Predictions of a model fitted to DFT for materials that may not exist (not simulated directly)

At the ML-r2SCAN meta-GGA level, germanium-arsenic-antimony-selenium glass (36 at.% Ge, 17 at.% As, 11 at.% Sb and 36 at.% Se) (remark: a learned potential made the glass) shows an ε(0) of 20.
According to ML-r2SCAN meta-GGA, FeCoPdSi in F$\bar{4}$3m has an estimated electronic band gap of 0.0 eV.
At the ML-r2SCAN meta-GGA level, FeAg$_5$ in C2/m shows an estimated electronic band gap of 0.0 eV.
According to ML-r2SCAN with HSE06's shift, Hf/Al/Ba-doped ZrO$_2$ glass (7 cation % Hf, 6 cation % Al and 4 cation % Ba) (remark: a learned potential made the glass; this method failed a lab check) has an estimated optical band gap (Tauc) of 5.2 eV.
At the ML-r2SCAN meta-GGA level, Na$_2$Be$_4$SnHg$_2$Te$_8$Se in P$\bar{1}$ shows an isotropic average of the lattice thermal conductivity tensor at 300 K without isotopic disorder (phonon Boltzmann equation, r2SCAN meta-GGA) of 0.6 W/mK.
At the ML-r2SCAN+rVV10 level, a neutral Cl vacancy in CsPbBrCl2 in P4/mbm (Cl-rich) shows a formation energy of 3.5 eV.
At the ML-r2SCAN+rVV10 level, the Sb(0001)/Sr-terminated SrVO$_3$(001) (cubic perovskite type) interface (remark: this method failed a lab check) shows an interfacial cleavage energy of 0.6 J/m².
At the ML-r2SCAN with HSE06's shift level, Hf-Zr-Al-O glass (cation ratio Hf:Zr:Al = 53:26:21) (remark: a learned potential made the glass; this method failed a lab check) shows an estimated optical band gap (Tauc) of 5.4 eV.
At the ML-r2SCAN meta-GGA level, TaAg$_3$(211) in Pmma shows a γ$_{surf}$ of 1.4 J/m².
According to ML-HSE06 hybrid DFT, LaSc$_3$Se$_6$ in R3 has an estimated electronic band gap of 2.2 eV.
According to ML-r2SCAN with HSE06 band edges, a Sr interstitial in Sr$_2$(O$_2$)(OH)$_2$ in C2/m (in the growth that favours it most) (remark: further charges may be stable) has a midgap formation energy of 3.7 eV.
At the ML-r2SCAN+rVV10 level, CsCuCrS$_2$O in P2$_1$/m shows an estimated electronic band gap of 0.0 eV.